Q: What does ML-DFT (r2SCAN) give for LaPt5In7 intermetallic [#44]?
A: The plasma frequency ω_p is 3.33 eV.

Q: What does ML-DFT (r2SCAN) give for Ti3VCo2 intermetallic [#227]?
A: The plasma frequency ω_p is 1.93 eV.

Task: estimate the ML-DFT (r2SCAN) result for CaAuSn [P63/mmc].
Answer: plasma frequency ω_p 4.96 eV

Q: What does ML-DFT (r2SCAN) give for Ti43Ga2Sn6O11 [C2/m]?
A: The plasma frequency ω_p is 1.45 eV.

Task: estimate the ML-DFT (r2SCAN) result for Ga8NiPd6Pt3 intermetallic [#12].
Answer: plasma frequency ω_p 5.31 eV

Task: estimate the ML-DFT (r2SCAN) result for hafnium titanium carbide (Hf3TiC4) [#65].
Answer: plasma frequency ω_p 3.59 eV

Q: What does ML-DFT (r2SCAN) give for Zr8Pd3Au [P4/mmm]?
A: The plasma frequency ω_p is 3.79 eV.

Q: What does ML-DFT (r2SCAN) give for lanthanum copper calcium antimonide (LaCu2CaSb) [#129]?
A: The plasma frequency ω_p is 2.42 eV.

Task: estimate the ML-DFT (r2SCAN) result for Sc27Os9C34 [Cm].
Answer: plasma frequency ω_p 1.67 eV

Q: What does ML-DFT (r2SCAN) give for Hf5FeRh4 intermetallic [#123]?
A: The plasma frequency ω_p is 4.87 eV.

Task: estimate the ML-DFT (r2SCAN) result for barium iridium gold germanide (Ba2IrAuGe) [#129].
Answer: plasma frequency ω_p 2.26 eV

Task: estimate the ML-DFT (r2SCAN) result for LaAgGa2Al intermetallic [#119].
Answer: plasma frequency ω_p 4.14 eV